The standard ML-estimated thermal conductivity of ScPSe3 is 2.6 W m⁻¹ K⁻¹. The standard ML-estimated thermal conductivity of Cs$_2$ReI$_6$ is 0.9 W m⁻¹ K⁻¹.